Machine-learning estimates, not calculations

| Crystal | Theory | Remark | Work of separation [J/m²] |
|---|---|---|---|
| Fd-3m TiW(111) [bcc (111)]/P63/mmc Sr(0001) stack | ML-predicted r2SCAN+rVV10 | - | 2.45 |
| Pm-3m ZrRu(100) on Fd-3m Si(110) | ML-predicted r2SCAN+rVV10 | this method failed a lab check: work of separation | 5.03 |
| P-3m1 SnSe2(0001)/I-42d CuInS2(101) stack | ML-predicted r2SCAN+rVV10 | - | 0.27 |
| Li(110) deposited on C40-structured VSi2(11−21) | ML-predicted r2SCAN+rVV10 | this method has passed no lab check, and failed one on pairs that react | 1.68 |
| Cmcm ZrSi(010)/I4/mmm Y2BiO2(103) stack | ML-predicted r2SCAN+rVV10 | - | 1.32 |
| C2/m CuAl(001)/Pm-3m HoMg(100) stack | ML-predicted r2SCAN+rVV10 | - | 3.19 |
| Fd-3m YPt2(100) on P63mc GaN(10-10) | ML-predicted r2SCAN+rVV10 | this method failed a lab check: work of separation | 2.97 |
| Fm-3m Co2MnSi(111)/Im-3m Li(110) stack | ML-predicted r2SCAN+rVV10 | - | 2.53 |
| Im-3m Nb(100)/Fm-3m Mg2Si(111) stack | ML-predicted r2SCAN+rVV10 | this method failed a lab check: work of separation | 2.34 |
| Au(001) deposited on TiSi2(111) (C49 type) | ML-predicted r2SCAN+rVV10 | this method has passed no lab check, and failed one on pairs that react | 2.25 |
| I-43d Cu15Si4(100)/P4132 Mo3Al2C(100) stack | ML-predicted r2SCAN+rVV10 | - | 3.65 |
| Pmmn Cu3Ge(100)/R-3m SrCN2(11-20) stack | ML-predicted r2SCAN+rVV10 | this method failed a lab check: work of separation | 0.77 |
| Fm-3m Co2FeAl(110)/I41md TaP(001) stack | ML-predicted r2SCAN+rVV10 | - | 4.71 |
| Pm-3n Mo3Ga(100)/I4/mmm In(101) stack | ML-predicted r2SCAN+rVV10 | - | 2.69 |
| Pbcn Mo2C(111) on P6/mmm TiB2(10-12) | ML-predicted r2SCAN+rVV10 | - | 4.93 |
| P42/mnm ZnF2(101)/Cmc21 Mg2PN3(100) stack | ML-predicted r2SCAN+rVV10 | - | 2.09 |